monolayer WSSe (S side down) on PdBi2 / ML-r2SCAN+rVV10 with HSE06 band edges (remark: this method failed a lab check) / Ec − EF at the interface 0.3 eV
ZrTe2–1L ZrSe3 interface / ML-r2SCAN+rVV10 with HSE06 band edges (remark: this method failed a lab check) / Ec − EF at the interface 0.5 eV
Zn(10-10)–1L SnO interface / ML-r2SCAN+rVV10 with HSE06 band edges (remark: this method failed a lab check) / Ec − EF at the interface 1.8 eV
PtTe–1L InSe interface / ML-r2SCAN+rVV10 with HSE06 band edges (remark: this method failed a lab check) / Ec − EF at the interface 0.7 eV
Au(110)–1L PtSe2 interface / ML-r2SCAN+rVV10 with HSE06 band edges (remark: this method failed a lab check) / Ec − EF at the interface 0.8 eV
As(01-12)–1L Bi2Se3 interface / ML-r2SCAN+rVV10 with HSE06 band edges (remark: this method failed a lab check) / Ec − EF at the interface -0.7 eV
Ti3C2Cl2–1L HfSe2 interface / ML-r2SCAN+rVV10 with HSE06 band edges (remark: this method failed a lab check) / Ec − EF at the interface 0.2 eV
monolayer WSe2 on Ag(110) / ML-r2SCAN+rVV10 with HSE06 band edges (remark: this method failed a lab check) / Ec − EF at the interface 0.5 eV